About these data: all values are estimated by a machine-learned model of the named method and are neither calculated nor measured. Some random noise has been added.

For a system consisting of the Sr(001)-on-Ti-ended aluminium diboride-type TiB2(0001) interface carrying 4.5e14 H atoms per square centimetre (remark: this method has passed no lab check, and failed one on pairs that react), the surrogate r2SCAN+rVV10 work of separation (relaxed separated slabs minus the joined interface, per unit area, with the impurity on its preferred side) is about 1.41 J/m2.
For a system consisting of an extra Pd atom between lattice sites in the first coordination shell of one N atom in an interstitial position in germanium, the surrogate HSE06 neutral binding energy (referenced to the two isolated neutral defects, positive if pairing is favoured) is 1.48 eV.
The pair binding energy (energy of the isolated neutral defects minus that of the neutral pair) obtained with surrogate HSE06 for C on the Ge sublattice next to a single Cu atom replacing Si in SiGe, ordered as zinc blende (the real alloy is random) is 0.6 eV.
Our surrogate HSE06 estimate of the pairwise binding energy for the B_Ge substitutional defect with a substitutional Zn atom as its nearest neighbour in germanium (remark: all defects neutral) is 0.1 eV.
